Learned estimates of DFT results for real and hypothetical materials

At the ML-r²SCAN+rVV10 level, bismuth sulfide (100) on BaCu4S3(010) shows an interface dipole barrier of 1.2 eV.
At the ML-r²SCAN level, Sr2CdBa2S5 (I-4m2) shows a vibrational contribution to the free energy at 1000 K of -433 meV per atom.
At the ML-r²SCAN level, the point defect Vac_Er⁰ in Er4Si3O12 (I-43d) (Er-rich) shows an E_f (unrelaxed) of 17 eV.
According to ML-r²SCAN, AlMn8Nb3 (Cm) has a calculated density of 7.2 g/cm3.
At the ML-r²SCAN level, FeAlP2O8 (C2) shows a ΘD from the first moment of the phonon DOS of 995 K.
At the ML-HSE06 level, SiSn2F8 (C2/m) shows an optical polarizability of 14 Å³ per formula unit.
At the ML-r²SCAN level, Hf2Rh2Dy (I4/mmm) shows a maximum plasma energy ħω_p of 3.7 eV.
According to ML-r²SCAN, Co2TaB2 (I4/mmm) has a T_Debye of 666 K.
According to ML-r²SCAN shifted to the HSE06 gap, NdAs3S6 (Pmn21) has an absorption coefficient at 589 nm from direct transitions of 3 per μm.
According to ML-r²SCAN+rVV10, ZnSr4 (P4/nmm) has an interband ε2 at 2 eV of 5.5.
According to ML-r²SCAN+SOC, SnCs2I3Cl (Immm) has a spin-splitting parameter α of the conduction band of 0.000 eV Å.
At the ML-r²SCAN+rVV10 level, the strontium(001)/magnesium carbonate (10−14) interface shows an interfacial spacing d of 2.1 Å.
According to ML-r²SCAN, SrF2Ga6 (P6/mmm) has an interband ε2 at 5 eV of 3.8.
At the ML-r²SCAN level, LiBa2OsN4 (P21/m) shows a V/N of 17 A^3/atom.
According to ML-r²SCAN, Ag10Ta6MgLa7Ca (P4/mmm) has a cohesive energy of 4.3 eV per atom.
According to ML-r²SCAN+rVV10, amorphous P84La9Fe7 oxide (remark: a learned potential made the glass) has an average cation coordination number of 4.4.